Estimates, from a fitted model

Columns: ML-estimated coefficient of thermal conductivity [W/m·K]; ML-estimated formation enthalpy [eV/atom]; ML-estimated incompressibility [GPa]
Ho3Zr3ScO12 is 1.68 -3.86 172
SrSiB3P5 is 11.6 -0.53 100
RbAsSe4 is 0.78 -0.48 14.4
Rb5La2GeI6F9 is 0.66 -2.67 19.1
Cs3Bi2H9 is 1.21 -0.14 10.4
K3InP2 is 1.52 -0.52 22.5
Li2Mo0.94W0.06O4 is 2.69 -2.27 49.3
La3Hg2As6 is 1.64 -0.92 71